However they are worded, all statements below give machine-learned estimates of the named method's results, not calculations or measurements. Some random noise has been added.

For Bi on O's site next to P on O's site in wurtzite BeO (P63mc), we find the ML-estimated DFT-HSE06 E_bind (neutral defects, isolated defects minus complex) to be about 2.7 eV.
Density functional theory with ML-estimated DFT-HSE06 puts the Eb for neutral pair from neutral constituents (positive = bound) for N on O's site next to interstitial S in rutile TiO2 (P42/mnm) at about 1.62 eV.
The pair binding energy (positive means attraction) for neutral defects obtained with ML-estimated DFT-HSE06 for Ag on Si's site next to F on Ge's site in zinc-blende SiGe (F-43m, an ordered alloy) is 2.6 eV.
Here the work of separation after relaxation for the TiAl(101)/polar orthorhombic hafnia-type ZrO₂(210) interface after the addition of 7.8e14 atoms/cm² of Mg (remark: this method failed a lab check: a work of adhesion's change between two substrates) is given by ML-estimated r2SCAN+rVV10 as 1.55 J/m^2.
In the case of C on O's site next to Mo on Ga's site in β-Ga2O3 (C2/m), the binding energy (isolated defects minus complex) for neutral defects from ML-estimated DFT-HSE06 is 1.5 eV.
According to ML-estimated DFT-HSE06, the trapping energy (energy released when the neutral cluster binds one more neutral interstitial) for the defect in diamond-cubic Ge made by adding a single Zr interstitial to the dopant-decorated vacancy PV equals about 3.2 eV.
For a system consisting of one Mg atom in place of a host Si atom located at the Si(110)/RuO₂ (rutile type) boundary (remark: an idealized interface), the ML-estimated DFT-r2SCAN segregation energy is -2.8 eV.
The table lists the ML-estimated DFT-HSE06 E_bind for neutral pair from neutral constituents (> 0 is attractive) for interstitial Co next to interstitial Ni in ZnTe (F-43m) as 1.3 eV.
